Surrogate-model predictions

| Formula | Symmetry | System | Method | Remark | Result |
|---|---|---|---|---|---|
| ferroelectric orthorhombic HfO2 | - | nearest-neighbour configuration of a single B atom replacing Hf and a single W atom replacing Hf | ML-estimated HSE06 | - | defect-pair binding energy for B_Hf(-1) + W_Hf(-3) → B_Hf–W_Hf(-4) 0.15 eV |
| α-quartz SiO2 | P3221 | nearest-neighbor pair of substitutional lithium on the silicon sublattice and substitutional germanium on the silicon sublattice | ML-HSE06 | shallow levels aren't counted | position of the -1/-2 level above the VBM 3.71 eV |
| 4H-SiC | P63mc | substitutional Au on the C sublattice beside an As_Si substitution | ML-estimated HSE06 | shallow levels aren't counted | ε(0/-1) referenced to the valence band edge 2 eV |
| wurtzite AlN | P63mc | first-neighbour pair formed by a single P atom replacing N and the P_Al substitutional defect | estimated HSE06 | shallow levels aren't counted | +2/0 charge-state transition energy above the VBM 3.72 eV |
| diamond cubic Si | No. 227 | oxygen interstitial adjacent to a vanadium interstitial | surrogate DFT-HSE06 | shallow levels aren't counted | charge-state transition level (+2/+1) referenced to the VBM 0.22 eV |
| m-ZrO2 | - | Sb_Zr-Ti_Zr complex | surrogate HSE06 | - | pair binding energy for a Fermi level at the host's own trapped hole's level -0.04 eV |
| alpha-Al2O3 | - | As_Al-N_O pair | estimated HSE06 | shallow levels aren't counted | depth of the 0/-1 level below the CBM 3.36 eV |
| bixbyite In2O3 | - | 1NN complex of Li substituting for In with Si substituting for O | ML-HSE06 | - | fixed-charge binding energy (q = +2) 4.79 eV |
| cassiterite (SnO2) | - | 1NN complex of Mo at a site normally held by Sn with the Sb-on-Sn substitution | estimated HSE06 | - | pair binding energy for a Fermi level at the valence band's top -0.67 eV |
| zinc-blende InP | - | Sr_In-V_In complex | ML-estimated HSE06 | - | pair binding energy (Sr_In(-1) + v_In(-1) → Sr_In–v_In(-2)) 0.37 eV |